- amorphous GeSbSe (atomic ratio Ge:Sb:Se = 23:13:64): ML-r2SCAN with HSE06's shift (remark: a learned potential made the glass; this method failed a lab check) predicted E_Tauc 1.64 eV